Estimated by a model fitted to DFT

Q: What does ML-estimated r2SCAN give for the In_Hf-V_Hf pair carrying total charge -5 in HfO2 (polar orthorhombic)?
A: The migration barrier is 2.35 eV.